ML-r²SCAN+rVV10 with HSE06 band edges predicts that an interstitial Li atom (Li_i) in V2O5 (vanadium(V) oxide) (Cmcm, #63) (remark: further charges may be stable) has a charge-state transition level (+/0) referenced to the VBM of 2.99 eV.
ML-HSE06 gives substitutional S on the O site (S_O) in GeO2 (germania) (P3_121, #152) (remark: further charges may be stable) a charge-state transition level (+/0) referenced to the VBM of 1.57 eV.
ML-HSE06 predicts that an O interstitial (O_i) in 2H delafossite silver aluminum oxide (remark: further charges may be stable) has a charge-state transition level (+/0) referenced to the VBM of 0.56 eV.
ML-HSE06 gives substitutional N on the O site (N_O) in cation-ordered rocksalt lithium orthoniobate (remark: further charges may be stable) a charge-state transition level (+/0) referenced to the VBM of 1.81 eV.
ML-HSE06 gives an As-on-Mg antisite defect (As_Mg) in As4MgZn (P222_1, #17) (remark: further charges may be stable) a charge-state transition level (+/0) referenced to the VBM of 0.99 eV.
ML-HSE06 predicts that interstitial H in ScIrSeS2 (C2/c) (remark: further charges may be stable) has a charge-state transition level (+/0) referenced to the VBM of 1.30 eV.
ML-r²SCAN with HSE06 band edges predicts that a missing Sb atom (V_Sb) in BeCdSb4Si2 (I-4, #82) (remark: further charges may be stable) has a charge-state transition level (+/0) referenced to the VBM of 0.05 eV.
ML-HSE06 gives substitutional O on the F site (O_F) in ClF8IK2 (I4, #79) (remark: further charges may be stable) a charge-state transition level (+/0) referenced to the VBM of 1.46 eV.
ML-HSE06 predicts that substitutional Nb on the Zr site (Nb_Zr) in O8SrV2Zr (P-1, #2) (remark: further charges may be stable) has a charge-state transition level (+/0) referenced to the VBM of 3.26 eV.
ML-HSE06 predicts that Y on Na's site in NaSr4SiS4 (Pban) (remark: further charges may be stable) has a charge-state transition level (+/0) referenced to the VBM of 1.68 eV.
ML-HSE06 predicts that substitutional La on the Ag site (La_Ag) in Ag2CdS2Se2Si (C2, #5) (remark: further charges may be stable) has a charge-state transition level (+/0) referenced to the VBM of 1.64 eV.
ML-r²SCAN with HSE06 band edges predicts that substitutional F on the O site (F_O) in ScBO3 (scandium borate) (R-3c, #167) (remark: further charges may be stable) has a charge-state transition level (+/0) referenced to the VBM of 5.48 eV.